A fitted model's guesses for known or invented materials (not calculations)

[ML-r2SCAN+rVV10] RbSbTeSe(10-11) surface (space group R3m): ionisation energy = 4.14 eV
[ML-DFT-r2SCAN] V2Sb6O13(10-11) surface (space group R-3c): ionisation energy = 4.99 eV
[ML-r2SCAN+rVV10] Li2CaSnS4(001) surface (space group I-42m): ionisation energy = 5.62 eV
[ML-r2SCAN+rVV10] CaTiN2(10-14) surface (space group R-3m): ionisation energy = 3.34 eV
[ML-DFT-PBEsol] K3RbMg6Cu6Te4Se4(11-20) surface (space group R3m): ionisation energy = 3.72 eV
[ML-DFT-r2SCAN] AgPr2TaO6(10-1) surface (space group P21/c) (remark: 4f levels left out): ionisation energy = 5.14 eV
[ML-r2SCAN+rVV10] CaMg2F6(10-11) surface (space group P-31m): ionisation energy = 8.80 eV
[ML-DFT-PBEsol] LaAs2(101) surface (space group P21/c): ionisation energy = 3.89 eV
[ML-DFT-r2SCAN] BaMgH3Cl(011) surface (space group Pnma): ionisation energy = 5.39 eV
[ML-r2SCAN+rVV10] C15H6BrNO3(01-2) surface (space group P-1): ionisation energy = 5.75 eV
[ML-r2SCAN+rVV10] Na2InAlSn4(10-1) surface (space group P21): ionisation energy = 3.82 eV
[ML-DFT-PBEsol] Zn2P2O7(01-18) surface (space group R-3m): ionisation energy = 7.49 eV
[ML-DFT-r2SCAN] Ca4Ag4BAs3S12(0001) surface (space group R3): ionisation energy = 5.66 eV
[ML-DFT-r2SCAN] RbInS2(10-14) surface (space group R-3m): ionisation energy = 4.90 eV
[ML-DFT-r2SCAN] CsHf8N11(20-21) surface (space group P-3m1): ionisation energy = 4.13 eV
[ML-r2SCAN+rVV10] CuInTe2(101) surface (space group P-4m2): ionisation energy = 4.87 eV